Properties predicted by machine learning for possibly hypothetical materials.

With ML-HSE06 + spin-orbit coupling, we obtain for the GaAs–Si₁₋ₓGeₓ (x = 0.21875) heterointerface grown on InP(110) (remark: this method failed a lab check) a CBO (second layer − the first layer) of -0.06 eV.
With ML-r2SCAN+rVV10, we obtain for a neutral O vacancy in KBaPbTaO6 in C2/c (O-rich) a formation energy E_f of 2.25 eV.